Neither calculated nor measured, every value below is a machine-learned model's estimate of what the named method would find. Some random noise has been added.

Estimated segregation energy per dopant atom for a single B atom replacing Si at the buried interface of WGe2-covered Si(001) (remark: an idealized interface) (ML-estimated r²SCAN): -0.56 eV.
The bulk-to-interface segregation energy obtained with ML-estimated r²SCAN for an interface between Mg and SiGe(001) containing Zn occupying one Si site (remark: an idealized interface) is about -1.7 eV.
Method: ML-estimated r²SCAN; property: dopant segregation energy (best interface site relative to the semiconductor interior, negative if the interface is preferred); structure: an extra C atom between lattice sites at the interface that Si(110) forms with ZrMo2 (relaxed from COD 1522745) (remark: an idealized interface); value: about -2.38 eV.
The ML-estimated r²SCAN data give the segregation energy (final minus initial energy as the dopant leaves the semiconductor interior for the best interface site) for the Bi-on-Si substitution at the interface of Ru (hcp) on SiGe(001) (remark: an idealized interface) as about -0.5 eV.
Note on Bi occupying one Ge site in the interfacial region of BaSi/Ge(111) (remark: an idealized interface): segregation energy (negative when the best interface site is more stable than a site inside the semiconductor) with ML-estimated r²SCAN is about -1.53 eV.
For Zn on a host lattice site in the interfacial region of amorphous Si0.9Ge0.1O2/Si(001) (remark: an idealized interface; a learned potential made the glass), the interfacial segregation energy expected from ML-estimated r²SCAN is -1.4 eV.
Checked the ML-estimated r²SCAN segregation energy per dopant atom for an extra Pt atom between lattice sites at an interface site in the Pd/Si(111) stack (remark: an idealized interface) and got -2.2 eV.
Estimated bulk-to-interface segregation energy for an interstitial Pt atom where HfGa2 meets Ge(001) (remark: an idealized interface) (ML-estimated r²SCAN): -2.88 eV.
For the segregation energy per dopant atom of the Sn-on-Ge substitution at the Ge(111) face beneath a layer of TiSi (remark: an idealized interface), ML-estimated r²SCAN yields -0.03 eV.
For a system consisting of the Sc/Ge(111) heterointerface hosting a single C interstitial (remark: an idealized interface), the ML-estimated r²SCAN segregation energy (minimum dopant energy over interface sites minus its energy within the semiconductor) is -3.8 eV.
The short answer is that the ML-estimated r²SCAN interfacial segregation energy (energy at the preferred interface site, taking the semiconductor interior as zero) for an interstitial Sc atom where YPd3 (relaxed from COD 1522384) meets Ge(001) (remark: an idealized interface) is about -1.16 eV.
The ML-estimated r²SCAN value of the dopant segregation energy for Na at an interstitial site placed at the YGe-on-SiGe(001) interface (remark: an idealized interface) is -1.1 eV.
For the Pd5B2/Ge(001) interface with substitutional B (remark: an idealized interface), ML-estimated r²SCAN gives the interface segregation energy (lowest-energy interface site minus semiconductor bulk site) as about -0.4 eV.
The ML-estimated r²SCAN functional places the interfacial segregation energy (energy at the preferred interface site, taking the semiconductor interior as zero) for Sn at a site normally held by Ge at the Ge(001) face beneath a layer of Bi (arsenic type) (remark: an idealized interface) at -0.1 eV.
The ML-estimated r²SCAN value of the bulk-to-interface transfer energy (dopant energy at the best interface site minus that in the semiconductor) for the Lu (hcp)/Si(001) heterointerface hosting Bi substituting for Si (remark: an idealized interface) is -1.13 eV.
Using ML-estimated r²SCAN, we find that the bulk-to-interface segregation energy for the Li_i defect sitting between the ZrSi2 (C49) film and the Ge(111) surface (remark: an idealized interface) is -0.7 eV.
